Approximate values: calculated results with some random noise added.

The energy of segregation from the silicon interior to the interface for S incorporated on Ge or Si sites at the boundary between the Si0.5Ge0.5 layer and the underlying Si(111) (0.65×10¹⁴/cm²) (remark: the alloy is an ordered stand-in), according to approximate r²SCAN, is 0.0 eV.
Entry for a ZnTe(110) [F-43m]/HfO2(100) [P42/nmc] stack: approximate r2SCAN+rVV10 with HSE06 band edges electron barrier from HfO2 into ZnTe = about -1.1 eV.
As for the boron–vacancy pair moving on the gallium sublattice in zincblende gallium(III) phosphide (q=-3) (remark: The lowest form's or the saddle's largest moves, in the smaller cell and then in HSE06, add up to over 0.8 Å, so HSE06's value is less sure), the barrier to long-range migration in three dimensions with approximate r²SCAN comes out at 2.88 eV.
The entry for a (11-23) grain boundary in Ru with C in hole 2 records the approximate r2SCAN (Ansatz, on a learned potential's structure, mesh ang: 32) mean segregation energy ΔE_seg per point defect as about -1.82 eV.
Note on Vac_Si-Vac_Si in diamond cubic elemental silicon (Fd-3m): (0/-) defect level above the top of the valence band with approximate HSE is 0.79 eV.
The approximate HSE value of the (2+/+) defect level below the bottom of the conduction band for Sn_Ga-Si_Ga in ZB gallium(III) arsenide (remark: at or just beyond a band edge in HSE06) is -0.12 eV.
The approximate HSE number for the energy barrier for migration along [0 0 1] of iron hopping between interstitial positions in rutile germanium oxide (q=+3, unpaired electrons: 1) (remark: By the program's test, r2SCAN's top is a crossing of two electronic states, and not a smooth saddle; If the spin changes on the way, to 3 unpaired electrons, the barrier in r2SCAN in the smaller cell could be as low as 1.03 eV; If the spin changes on the way, to 5 unpaired electrons, the barrier in r2SCAN could be as low as 0.42 eV; In HSE06 the form with 5 unpaired electrons is 0.19 eV lower, and its own barrier is 0.32 eV) is about 1.55 eV.
Going by approximate r²SCAN, the minimum computed energy of the pair at 3.85 Å relative to the pair at its shortest separation (total charge 0) for Zr_Al-Mg_Al in α-aluminium oxide (R-3c) should be 0.22 eV.
Method: approximate HSE; property: binding energy E_b for neutral defects (> 0 is attractive); structure: Si_Ga-Ca_Ga in wurtzite gallium(III) nitride; value: 3.7 eV.
The approximate r²SCAN functional places the solute-vacancy binding energy (positive = attractive) for Nb migration by the vacancy mechanism in Cu (Fm-3m, fcc, on Cu's site, paired with a vacancy of Cu) at 0.11 eV.
Here the metastable (5+/4+) defect level below the bottom of the conduction band for Cl on O's site next to a vacancy of O in monoclinic ZrO2 (P21/c) (remark: Cl_O–v_O(+5) may not be converged) is given by approximate HSE as about 4.8 eV.
Our approximate r2SCAN+rVV10 with HSE06 band edges estimate of the hole barrier from LaRhO3 into AlInP2 for a LaRhO3(001) [Pnma]/AlInP2(100) [P-4m2] [zincblende (110)] stack is about -0.51 eV.
Density functional theory with approximate r²SCAN puts the unrelaxed work of adhesion for crystalline Mo3NbN4 in contact with Al2O3, with 2 O/nm² at the interface (remark: a learned potential made the glass) at 2.75 J m-2.
